Surrogate-model predictions

{"compound": "NbAs (103) with a Ni3N (0001) overlayer", "method": "ML-estimated r2SCAN+rVV10", "work per unit area to separate the interface into two free surfaces [J/m^2]": 3.3}
{"compound": "ScPtSb (110) with a HoMg (110) overlayer", "method": "ML-estimated r2SCAN+rVV10", "remark": "this method failed a lab check: work of separation", "work per unit area to separate the interface into two free surfaces [J/m^2]": 2.4}
{"compound": "Ta4AlC3 (0001) with a Nb6C5 (11-1) overlayer", "method": "ML-estimated r2SCAN+rVV10", "work per unit area to separate the interface into two free surfaces [J/m^2]": 4}
{"compound": "Au (001)/Sc-ended ScB2 (0001) interface", "method": "ML-estimated r2SCAN+rVV10", "remark": "this method has passed no lab check, and failed one on pairs that react", "reversible work per unit area to separate the interface into two free surfaces [J/m^2]": 3.9}
{"compound": "P63/mmc Cd(0001) on F-43m SiC(110)", "method": "ML-estimated r2SCAN+rVV10", "remark": "this method failed a lab check: work of separation", "work per unit area to separate the interface into two free surfaces [J/m^2]": 1.3}
{"compound": "AlAsO4 (01-12) with a Mo3Ga (110) overlayer", "method": "ML-estimated r2SCAN+rVV10", "remark": "this method failed a lab check: work of separation", "work per unit area to separate the interface into two free surfaces [J/m^2]": 2.6}
{"compound": "hexagonal CdS (10-10) with a Fe (111) overlayer", "method": "ML-estimated r2SCAN+rVV10", "remark": "this method failed a lab check: work of separation", "work per unit area to separate the interface into two free surfaces [J/m^2]": 1.7}
{"compound": "Yb (110) with a Nb4O5 (100) overlayer", "method": "ML-estimated r2SCAN+rVV10", "work per unit area to separate the interface into two free surfaces [J/m^2]": 2.4}
{"compound": "BiTaO4 (010) with a ZnAl2O4 (111) overlayer", "method": "ML-estimated r2SCAN+rVV10", "work per unit area to separate the interface into two free surfaces [J/m^2]": 2.3}
{"compound": "P6322 Ni3N(0001) on Cmc21 Bi2GeO5(100)", "method": "ML-estimated r2SCAN+rVV10", "remark": "this method failed a lab check: work of separation", "work per unit area to separate the interface into two free surfaces [J/m^2]": 1.8}
{"compound": "P-3m1 Zr5Te6(11-20) on P63/mmc PdTe(0001)", "method": "ML-estimated r2SCAN+rVV10", "work per unit area to separate the interface into two free surfaces [J/m^2]": 2}
{"compound": "SrSn2As2 (0001) with an Ag (111) overlayer", "method": "ML-estimated r2SCAN+rVV10", "work per unit area to separate the interface into two free surfaces [J/m^2]": 1}
{"compound": "AlF3 (10-14) with a Na2HgO2 (110) overlayer", "method": "ML-estimated r2SCAN+rVV10", "work per unit area to separate the interface into two free surfaces [J/m^2]": 0.8}
{"compound": "Fm-3m MgO(100) on Pnma BaCl2(100)", "method": "ML-estimated r2SCAN+rVV10", "work per unit area to separate the interface into two free surfaces [J/m^2]": 0.3}
{"compound": "trigonal SiO2 (10-10) with a Mg (0001) overlayer", "method": "ML-estimated r2SCAN+rVV10", "remark": "this method failed a lab check: work of separation", "work per unit area to separate the interface into two free surfaces [J/m^2]": 2.7}
{"compound": "Ti2AlC (0001) with a Fe (110) overlayer", "method": "ML-estimated r2SCAN+rVV10", "work per unit area to separate the interface into two free surfaces [J/m^2]": 4.7}
{"compound": "CsN3 (110) with a SmSI (0001) overlayer", "method": "ML-estimated r2SCAN+rVV10", "work per unit area to separate the interface into two free surfaces [J/m^2]": 0.1}
{"compound": "ScAs (100) with a Cu2SnTe3 (101) overlayer", "method": "ML-estimated r2SCAN+rVV10", "work per unit area to separate the interface into two free surfaces [J/m^2]": 0.8}
{"compound": "Ba3P2O8 (0001) with a PrOCl (001) overlayer", "method": "ML-estimated r2SCAN+rVV10", "work per unit area to separate the interface into two free surfaces [J/m^2]": 0.2}
{"compound": "ZrN (100) with a Nb2AlC (10-10) overlayer", "method": "ML-estimated r2SCAN+rVV10", "work per unit area to separate the interface into two free surfaces [J/m^2]": 1.6}
{"compound": "P63/mmc WS2(0001) on R-3m RbSmS2(0001)", "method": "ML-estimated r2SCAN+rVV10", "work per unit area to separate the interface into two free surfaces [J/m^2]": 0.2}
{"compound": "I4/mmm ZrH2(101) on P6/mmm VB2(10-12)", "method": "ML-estimated r2SCAN+rVV10", "work per unit area to separate the interface into two free surfaces [J/m^2]": 3.4}
{"compound": "I4/mmm TiGa3(112) on P21/m Nb2Se3(10-1)", "method": "ML-estimated r2SCAN+rVV10", "work per unit area to separate the interface into two free surfaces [J/m^2]": 0.9}
{"compound": "tetragonal YSi2 (001) with a TaN (11-20) [P-62m] overlayer", "method": "ML-estimated r2SCAN+rVV10", "work per unit area to separate the interface into two free surfaces [J/m^2]": 1.8}
{"compound": "Be (0001)/baddeleyite-structured ZrO2 (111) interface", "method": "ML-estimated r2SCAN+rVV10", "remark": "this method failed a lab check: a work of adhesion's change between two substrates", "reversible work per unit area to separate the interface into two free surfaces [J/m^2]": 1.2}
{"compound": "KAgO (110) with a LaZn (110) overlayer", "method": "ML-estimated r2SCAN+rVV10", "remark": "this method failed a lab check: work of separation", "work per unit area to separate the interface into two free surfaces [J/m^2]": 1.6}
{"compound": "WS2 (0001) with a ZnCN2 (110) overlayer", "method": "ML-estimated r2SCAN+rVV10", "work per unit area to separate the interface into two free surfaces [J/m^2]": 0.3}
{"compound": "CoAl (110)/Ru-ended RuSi (111) interface", "method": "ML-estimated r2SCAN+rVV10", "remark": "this method has passed no lab check, and failed one on pairs that react", "reversible work per unit area to separate the interface into two free surfaces [J/m^2]": 3.6}
{"compound": "Na (110)/Ta-ended ε-TaN-structured TaN (0001) interface", "method": "ML-estimated r2SCAN+rVV10", "remark": "this method has passed no lab check, and failed one on pairs that react", "reversible work per unit area to separate the interface into two free surfaces [J/m^2]": 2.1}
{"compound": "Zr3AlN (010) with a Sn (100) overlayer", "method": "ML-estimated r2SCAN+rVV10", "work per unit area to separate the interface into two free surfaces [J/m^2]": 3}
{"compound": "WTe2 (001) with a CoB (001) overlayer", "method": "ML-estimated r2SCAN+rVV10", "work per unit area to separate the interface into two free surfaces [J/m^2]": 1.2}
{"compound": "AlN (11-20) with a Ta5Si3 (101) overlayer", "method": "ML-estimated r2SCAN+rVV10", "remark": "this method failed a lab check: work of separation", "work per unit area to separate the interface into two free surfaces [J/m^2]": 2.8}